Estimated by a model fitted to DFT

According to ML-predicted r2SCAN+rVV10, Fm-3m InTe(111) on R3m InGaZnO4(11-20) (remark: this method failed a lab check: work of separation) has a work of separation of 0.88 J/m².